Machine-learning estimates, not calculations

Compound & Space group & Case & Functional & Remark & Result \\
\hline
alpha-quartz SiO$_{2}$ & - & pair made of a copper interstitial and antimony at the silicon position & estimated DFT-HSE06 & shallow levels aren't counted & (2−/0) charge transition level above the VBM 6.75 eV \\
wurtzite GaN & P63mc & Ca on Ga's site next to Sc on Ga's site & surrogate DFT-HSE06 & shallow levels aren't counted & (0/1+) charge transition level above the VBM 0.07 eV \\
baddeleyite (ZrO$_{2}$) & - & pair made of the oxygen self-interstitial and strontium at the zirconium position & ML-predicted DFT-HSE06 & shallow levels aren't counted & (4−/2−) charge transition level above the VBM 2.86 eV \\
4H-SiC & - & pair made of a chlorine interstitial and a silicon-on-carbon antisite & surrogate DFT-HSE06 & shallow levels aren't counted & (2+/3+) charge transition level above the VBM 0.35 eV \\
monoclinic Hf1 O4 Zr1 & Pc, No. 7 & pair made of a sodium interstitial and yttrium at the hafnium position, ordered arrangement of the alloy atoms & estimated DFT-HSE06 & shallow levels aren't counted & (0/1+) charge transition level above the VBM 0.48 eV \\
cubic In$_{2}$O$_{3}$ & - & pair made of yttrium at the indium position and sulfur at the oxygen position & surrogate DFT-HSE06 & shallow levels aren't counted & (2+/4+) charge transition level above the VBM 0.87 eV \\
sapphire (Al$_{2}$O$_{3}$) & - & pair made of zinc at the aluminum position and tantalum at the aluminum position & ML-DFT-HSE06 & shallow levels aren't counted & (2−/1−) charge transition level above the VBM 7.69 eV \\
monoclinic HfO$_{2}$ & - & pair made of tantalum at the hafnium position and selenium at the oxygen position & ML-predicted DFT-HSE06 & shallow levels aren't counted & (0/1+) charge transition level above the VBM 4.38 eV \\